Output of a DFT surrogate (not first-principles results):

ML-r²SCAN+U+rVV10 predicts that Mg(NO3)2 (magnesium nitrate) [R-3] has a predicted bandgap energy of 3.9 eV.

ML-DFT-r2SCAN predicts that ZnInSnRh2 [I4/mmm] has a predicted bandgap energy of 0.0 eV.